Machine-learning estimates, not calculations

crystal & method & remark & work of separation [J/m²] \\
\hline
Pm-3m RuAl(100) on Im-3m Na(100) & ML-predicted r2SCAN+rVV10 & - & 1.78 \\
F-43m BAs(110) on P-3m1 Nd2O3(0001) & ML-predicted r2SCAN+rVV10 & - & 1.18 \\
α-MoGe₂(100) grown on hexagonal CaAgAs(101̄0) & ML-predicted r2SCAN+rVV10 & this method failed a lab check: work of separation & 1.9 \\
oP₁₀-CrB₄(101) grown on orthorhombic Sb₂Se₃(100) & ML-predicted r2SCAN+rVV10 & this method failed a lab check: work of separation & 1.05 \\
rhombohedral NaErS₂(0001) grown on cubic SrCl₂(110) & ML-predicted r2SCAN+rVV10 & - & 0.52 \\
fcc Au(100) grown on cubic HfB₁₂(110) & ML-predicted r2SCAN+rVV10 & - & 3.17 \\
Hf(0001) on ZnGa2O4(001) (spinel structure) & ML-predicted r2SCAN+rVV10 & this method failed a lab check: a work of adhesion's change between two substrates & 3.17 \\
monoclinic TaSb₂(001) grown on hexagonal TaB₂(101̄1) & ML-predicted r2SCAN+rVV10 & - & 2.79 \\
cubic NaBr(100) grown on tetragonal HgCdTe₂(001) [zincblende (100)] & ML-predicted r2SCAN+rVV10 & - & 0.21 \\
trigonal MgBe₂N₂(0001) grown on orthorhombic BaCO₃(100) & ML-predicted r2SCAN+rVV10 & - & 0.66 \\
cubic LiBr(100) grown on trigonal La₂O₂S(011̄1) & ML-predicted r2SCAN+rVV10 & - & 0.64 \\
antifluorite Na₂O(111) grown on chalcopyrite MgGeP₂(110) & ML-predicted r2SCAN+rVV10 & - & 0.37 \\
hexagonal Co(101̄1) grown on orthorhombic ScAlO₃(110) & ML-predicted r2SCAN+rVV10 & this method failed a lab check: work of separation & 1.62 \\
fcc Rh(111) grown on orthorhombic BaZnOS(011) & ML-predicted r2SCAN+rVV10 & this method failed a lab check: work of separation & 1.46 \\
hexagonal AuSn(0001) grown on β′-TaRu(101) & ML-predicted r2SCAN+rVV10 & - & 2.72 \\
Ibam Ti6Ge5(110) on P63/mmc Hf(10-10) & ML-predicted r2SCAN+rVV10 & - & 3.98 \\
P4/mmm MnIr(110) on Fm-3m InTe(100) & ML-predicted r2SCAN+rVV10 & - & 2.12 \\
Ru(0001)/LiNbO₃(112̄0) (lithium niobate structure) & ML-predicted r2SCAN+rVV10 & this method failed a lab check: a work of adhesion's change between two substrates & 1.52 \\
Fm-3m Rh(110) on F-43m CuCl(110) & ML-predicted r2SCAN+rVV10 & this method failed a lab check: work of separation & 1.86 \\
Pnma GeS(001) on P3221 SiO2(10-10) & ML-predicted r2SCAN+rVV10 & - & 1.61 \\
P-6m2 WC(10-10) on P63/mmc Zr(10-11) & ML-predicted r2SCAN+rVV10 & - & 5.25 \\
Pnma MoGe2(001) on P-3m1 TiSe2(0001) & ML-predicted r2SCAN+rVV10 & - & 1.4 \\
D022 NbGa₃(001) grown on monoclinic BiVO₄(010) & ML-predicted r2SCAN+rVV10 & this method failed a lab check: work of separation & 1.38 \\
P63/mmc V2AlC(10-10) on P42/mnm TiO2(110) & ML-predicted r2SCAN+rVV10 & this method failed a lab check: work of separation & 1.6 \\
L10 MnPt(110) grown on FeB-type ZrGe(001) & ML-predicted r2SCAN+rVV10 & - & 3.28 \\
tetragonal CoPt(100) grown on orthorhombic BaSiN₂(010) & ML-predicted r2SCAN+rVV10 & this method failed a lab check: work of separation & 0.94 \\
antifluorite Ir₂P(110) grown on tetragonal Na₂HgO₂(001) & ML-predicted r2SCAN+rVV10 & this method failed a lab check: work of separation & 0.48 \\
cubic RuSi(110) grown on cubic BP(110) & ML-predicted r2SCAN+rVV10 & - & 2.63 \\
rock-salt LaBi(100) grown on cubic LaSe(100) & ML-predicted r2SCAN+rVV10 & - & 0.8 \\
orthorhombic Cu₂SnTe₃(121) grown on cubic Pd₁₆S₇(110) & ML-predicted r2SCAN+rVV10 & - & 1.79 \\
rhombohedral LaCuO₃(112̄0) grown on cubic HfPdSn(110) & ML-predicted r2SCAN+rVV10 & this method failed a lab check: work of separation & 3.91 \\
Pm-3n Mo3Si(110) on Pm-3m PrCd(110) & ML-predicted r2SCAN+rVV10 & - & 3.13 \\